Estimated by a model fitted to DFT

## 2H-aluminium nitride, complex formed by a S-on-N substitution and Li at an interstitial site (S(N)–Li(i))
ML-estimated HSE06 results
remark: shallow levels aren't counted
transition level ε(+/0) measured from the VBM: 4.73 eV

## monoclinic hafnium(IV) oxide in P21/c, complex formed by an Al-on-Hf substitution and a Si-on-O substitution (AlHf–SiO)
surrogate HSE06 results
remark: shallow levels aren't counted
transition level ε(-/2-) measured from the VBM: 3.81 eV